Estimates, from a fitted model

# ML-estimated volume per atom [Å³ per atom]; ML-estimated Debye temperature [K]; ML-estimated bulk modulus [GPa]
Ta3Au2: 17.45 248 203
Fe2NiO6: 10.13 497 115
KSr3Mn4P7Cu3O28 (P63mc, hexagonal): 12.59 437 83
PrTiSi: 21.8 316 71
SrGe2ZrO7 (C2): 13.82 424 110
BH10Ti4N3: 7.97 583 75
LaTm2IO4: 17.93 267 73
BH4Ag6SeN2F3: 13.64 191 42.6
O2B5Co14: 9.34 477 231
Al1.6Ga0.4O3: 9.14 837 220
Ca2CrO3FeAs: 13.80 404 98
Mn2SiPtS6: 19.93 274 45.5
RbTmZnSe3: 27.9 191 29.3
GaB: 11.80 523 124
BeNi2Ge2O7: 9.86 610 185
Ba2C2O3: 17.51 214 53
Cr4Cu3NdO12: 9.67 616 205
Sm4Mn6S: 19.73 267 72
YZnPd: 19.61 244 91
OH7C5SeClN2 (P21/c, monoclinic): 11.26 262 12.4
MoNbH3O7: 12.13 317 33.7
LiNaW3O10 (Pnma, orthorhombic): 12.32 340 76
AsC4ClF10: 14.52 186 9.3
Nb2Fe2PbO9: 12.36 409 128
Ni2C (Fm-3m, cubic): 9.20 448 220
Sr3AlN3: 18.35 361 78
Na3Mo2S9: 23.7 214 19.0
VNiH2O5: 9.89 451 66
KNaNd2O4: 16.35 377 78
BClO: 18.66 243 10.4
Na2MgH12C10O16: 9.88 373 22.7
KBaCO3F: 16.95 297 44.7